Crystal & Symmetry & Case & Functional & Result \\
\hline
LaAl₆Si₆ & #71 & - & ML-DFT-r2SCAN & Fermi-level density of states 0.319 per eV per atom \\
Hf₆H₆CaBr₂N₂O & #7 & - & ML-r²SCAN+rVV10 and r²SCAN & elastic stiffness C44 35.5 GPa \\
Cs₃BiO & #8 & (010) surface, from the bulk band edges & ML-DFT-HSE06 & conduction band minimum below the vacuum level 0.79 eV \\
Bi₂₄V₂O₄₁ & #16 & substitutional Pb impurity at the Bi site (Pb(Bi)) & ML-r²SCAN, against HSE06's band edges & energy separation between the deepest defect level and the nearest band edge 0.76 eV \\
ScYGa₆ & #123 & - & ML-DFT-r2SCAN & 400–700 nm absorption cross section per volume of a sphere in water in the small-particle limit 9.9 μm²/μm³ \\
Ni(NO3)2 & P-1 & - & ML-DFT-r2SCAN & dimensionless Fröhlich coupling strength for electrons 5.6 \\
HfGa₃ & #221 & - & ML-DFT-r2SCAN & E 90 GPa \\
MgZrIrAg & #216 & - & ML-DFT-r2SCAN & reflectance at 450 nm 46.9 % \\
LaIn(BO₃)₂ & #148 & - & ML-DFT-r2SCAN & speed of sound (transverse waves) 3.07 km/s \\
Ga₈FeO₆ & #2 & - & ML-r²SCAN+U & VB1–VB2 splitting in the spin channel of the VBM 0.211 eV \\
Ca3CuGa3Sn2 & C2/m & - & ML-DFT-r2SCAN & imaginary dielectric function ε2 (interband only) at 5 eV 5.58 \\
Mn₂TiAlO₆ & #1 & - & ML-r²SCAN+U & speed of sound (transverse waves) 4.23 km/s \\
VO₂F & #9 & - & ML-r²SCAN shifted to the HSE06 gap & 589 nm refractive index 2.38 \\
SrCa₂Sb₂ & #164 & - & ML-r²SCAN + spin-orbit coupling & conduction-band spin splitting 0.0 meV \\
Ba₃HfF₁₀ & #63 & - & ML-r²SCAN + spin-orbit coupling & SOC-induced valence-band spin splitting 0.00 meV \\
MgSe & #225 & - & ML-DFT-r2SCAN & vibrational free energy at 200 K 8.8 meV per atom \\
CaSeO4 & P-1 & - & ML-DFT-r2SCAN & highest Γ-point LO phonon wavenumber 962 1/cm \\
LiTaSiO5 & C2/c & - & ML-DFT-r2SCAN & r²SCAN energy gap without spin-orbit interaction 4.30 eV \\
Ti2Al2Ni15 & R-3m & - & ML-DFT-r2SCAN & site magnetic moment (max.) 0.373 μ_B \\
NaMgO₂ & #65 & - & ML-DFT-r2SCAN & mean sound speed 4.95 km/s \\
BaSn₄TePt₂O₁₆ & #29 & - & ML-DFT-r2SCAN & energy offset between the first and second valence bands 0.003 eV \\
PbBi₆O₄(AsO₄)₄ & #2 & - & ML-r²SCAN shifted to the HSE06 gap & ideal PCE at 0.5 μm absorber thickness (direct transitions only) 0.0 % \\
AuScTe₃ & #2 & - & ML-DFT-r2SCAN & minimum plasma energy ħω_p 0.52 eV \\
DyIrGe₂ & #71 & - & ML-DFT-r2SCAN & L* (CIELAB colour) 71.4 \\